amorphous Ge46Mo36Ti18 oxide | ML-r²SCAN (remark: a learned potential made the glass) | static dielectric constant: 9.2
a-(Ga2O3)0.786(ZnO)0.214 | ML-r²SCAN (remark: a learned potential made the glass) | static dielectric constant: 11.3
a-La0.34Pb0.31Al0.24Si0.11O1.018N0.255 | ML-r²SCAN (remark: a learned potential made the glass) | static dielectric constant: 18.9
a-(Ta2O5)0.534(Bi2O3)0.19(BaO)0.276 | ML-r²SCAN (remark: a learned potential made the glass) | static dielectric constant: 19.9